Values estimated by a neural network (not calculations).

Task: estimate the ML-r2SCAN result for the (001) surface plane of orthorhombic cesium molybdate (Cs2MoO4) (Pnma, no. 62).
Answer: E_vac − E_VBM 5.77 eV